A fitted model's guesses for materials that may not exist:

Q: What does ML-r2SCAN+rVV10 give for Sn(100) deposited on MgO(110) (remark: this method failed a lab check)?
A: The adhesion work (no more than twice the surface energy of the metal) is 1.05 J m⁻².